Calculated results with some random noise added

When carbon in place of one oxygen atom next to lutetium replacing a hafnium atom in monoclinic HfO2 is calculated with approximate HSE06, the E(+3/+2) − E_VBM is 2.62 eV.